Properties predicted by machine learning for materials that may not exist:

With ML-DFT-r2SCAN, we obtain for the ZrO₂–Fe₃Os interface (remark: a learned potential made the glass; this method failed a lab check) a gate electrode EWF of 4.40 eV.
With ML-DFT-r2SCAN, we obtain for Sr3Ni on amorphous Al2O3 (remark: a learned potential made the glass; this method failed a lab check) a gate electrode EWF of 3.24 eV.
With ML-DFT-r2SCAN, we obtain for the ZrO₂–Sr₃Rh interface (remark: a learned potential made the glass; this method failed a lab check) a gate electrode EWF of 3.54 eV.
With ML-DFT-r2SCAN, we obtain for the HfO₂–Cr₃Cu interface (remark: a learned potential made the glass; this method failed a lab check) a gate electrode EWF of 3.92 eV.